At the ML-r²SCAN+rVV10 with HSE06 band edges level, the silver(001)–X1 oxyorthosilicate-structured lanthanum oxyorthosilicate (−101) interface shows an electron barrier of 2.81 eV.
At the ML-r²SCAN+rVV10 with HSE06 band edges level, the iron(110)–rock salt-structured potassium chloride (001) interface shows an electron barrier of 2.33 eV.
At the ML-r²SCAN+rVV10 with HSE06 band edges level, the osmium(0001)–gallium oxide (010) (β-gallia type) interface shows an electron barrier of 1.16 eV.
According to ML-r²SCAN+rVV10 with HSE06 band edges, Cd(0001) on LiGaO2(100) (β-NaFeO2 structure) has an electron barrier of 1.74 eV.
According to ML-r²SCAN+rVV10 with HSE06 band edges, the tungsten(110)–rutile-structured zinc fluoride (100) interface has an electron barrier of 1.64 eV.
According to ML-r²SCAN+rVV10 with HSE06 band edges, the copper(001)–fluorite-structured ceria(111) interface has an electron barrier of 0.80 eV.
According to ML-r²SCAN+rVV10 with HSE06 band edges, the CuPd(110)–rock salt-structured potassium bromide (001) interface has an electron barrier of 2.36 eV.
At the ML-r²SCAN+rVV10 with HSE06 band edges level, the antimony(0001)–scheelite-structured calcium molybdate (001) interface shows an electron barrier of 0.79 eV.
According to ML-r²SCAN+rVV10 with HSE06 band edges, the iridium(001)–rock salt-structured potassium bromide (110) interface has an electron barrier of 2.47 eV.
At the ML-r²SCAN+rVV10 with HSE06 band edges level, Ga(010) on Al2O3(100) (β-gallia structure) shows an electron barrier of 3.32 eV.
According to ML-r²SCAN+rVV10 with HSE06 band edges, the silver(001)–rock salt-structured potassium bromide (110) interface has an electron barrier of 2.16 eV.
At the ML-r²SCAN+rVV10 with HSE06 band edges level, the osmium(0001)–M′-fergusonite-structured yttrium tantalate (010) interface shows an electron barrier of 1.35 eV.